Rough figures, taken from calculations and perturbed at random

formula  system  functional  remark  pair binding energy (isolated defects minus complex) for Fermi level at the conduction band minimum [eV]
baddeleyite-type HfO₂  substitutional Zr on the Hf site complexed with interstitial F  approximate HSE06 hybrid DFT  Zr_Hf–F_i can rearrange into a lower defect; F_i can rearrange into a lower defect  -0.02